Surrogate-model predictions

1. Ti5Se4(100) [I4/m] grown on CoAl(111) [Pm-3m]: estimated r²SCAN+rVV10 work of interfacial separation 2.64 J m⁻²